ML-r2SCAN shifted to the HSE06 gap+SOC predicts that MgAu2O2 (I4_1/amd) has a photovoltaic efficiency limit of a 0.5 μm film from direct optical transitions of 23.7 %. ML-r2SCAN shifted to the HSE06 gap gives monoclinic Tm2O3 a photovoltaic efficiency limit of a 0.5 μm film from direct optical transitions of 0.0 %. ML-r2SCAN shifted to the HSE06 gap gives Ba2YNbO6 (C2/m) a photovoltaic efficiency limit of a 0.5 μm film from direct optical transitions of 0.0 %. ML-r2SCAN shifted to the HSE06 gap gives Gd2InGaO6 (C2/c) a photovoltaic efficiency limit of a 0.5 μm film from direct optical transitions of 0.0 %. ML-r2SCAN+rVV10 shifted to the HSE06 gap gives KLi2Ce2TlBr12 (P-31c) a photovoltaic efficiency limit of a 0.5 μm film from direct optical transitions of 19.5 %. ML-r2SCAN shifted to the HSE06 gap predicts that LaSbO4 (C2/c) has a photovoltaic efficiency limit of a 0.5 μm film from direct optical transitions of 0.1 %. ML-r2SCAN+rVV10 shifted to the HSE06 gap gives Ge12H9Cl2CuN3S (Cc) a photovoltaic efficiency limit of a 0.5 μm film from direct optical transitions of 19.2 %. ML-r2SCAN shifted to the HSE06 gap predicts that Ni2MgF6 (P21/c) has a photovoltaic efficiency limit of a 0.5 μm film from direct optical transitions of 0.0 %. ML-r2SCAN+rVV10 shifted to the HSE06 gap gives CsSH (I4/m) a photovoltaic efficiency limit of a 0.5 μm film from direct optical transitions of 0.0 %. ML-r2SCAN+rVV10 shifted to the HSE06 gap predicts that C13H12F3AsO2 (P2_1) has a photovoltaic efficiency limit of a 0.5 μm film from direct optical transitions of 0.0 %. ML-r2SCAN+rVV10 shifted to the HSE06 gap gives NaCa2BiO (P4/mmm) a photovoltaic efficiency limit of a 0.5 μm film from direct optical transitions of 24.2 %. ML-r2SCAN shifted to the HSE06 gap predicts that K2Zr2O5 (Cm) has a photovoltaic efficiency limit of a 0.5 μm film from direct optical transitions of 0.0 %.